Properties predicted by machine learning for materials that may not exist (not first-principles results)

Formula	Theory	Remark	Work of separation [J/m²]
ScSe(100) (Fm-3m) deposited on NaI(110) (Fm-3m)	ML-r²SCAN+rVV10	this method failed a lab check	0.35
Zn2PN3(100) (Cmc21) deposited on In2Si2O7(110) (C2/m)	ML-r²SCAN+rVV10	this method failed a lab check	1.40